Learned estimates of DFT results for real and hypothetical materials.

We ran ML-DFT (r2SCAN) on NbAl₃/CdSe (0001) and found that its interfacial energy per unit area (γ_int) is 0.85 J m-2. When Mg₅Rh₄Bi(103) (P4/mmm) is calculated with ML-DFT (r2SCAN), the work function φ is 4.02 eV.